TiO (20-1) on top of CuAlS2 (110) was studied in ML-r²SCAN+rVV10 with HSE06 band edges (remark: this method failed a lab check), where its electron barrier height equals 1.31 eV.
Within ML-r²SCAN+rVV10 with HSE06 band edges, Mo3B2 (201) on top of cubic C (111) (remark: this method failed a lab check) is found to have an electron barrier height of 4.33 eV.
Within ML-r²SCAN+rVV10 with HSE06 band edges, tetragonal MoO2 (001) on top of KBr (100), coincidence cell 2 (remark: this method failed a lab check) is found to have an electron barrier height of 2.17 eV.
Within ML-r²SCAN+rVV10 with HSE06 band edges, hexagonal C (0001) on top of NaI (100) (remark: this method failed a lab check) is found to have an electron barrier height of 2.79 eV.
Within ML-r²SCAN+rVV10 with HSE06 band edges, Fm-3m Co2MnAl(100) on Cmc21 ZrGeTe4(010) (remark: this method failed a lab check) is found to have an electron barrier height of 0.34 eV.
Within ML-r²SCAN+rVV10 with HSE06 band edges, LaGa2 (0001) on top of SrS (100) (remark: this method failed a lab check) is found to have an electron barrier height of 0.34 eV.
Within ML-r²SCAN+rVV10 with HSE06 band edges, P63/mmc Ho(10-10) on P63/mmc K3P(10-11), fit 3 (remark: this method failed a lab check; 4f levels left out) is found to have an electron barrier height of -0.23 eV.
I41md NbAs(103) on Pna21 CdP2(110) was studied in ML-r²SCAN+rVV10 with HSE06 band edges (remark: this method failed a lab check), where its electron barrier height equals 1.21 eV.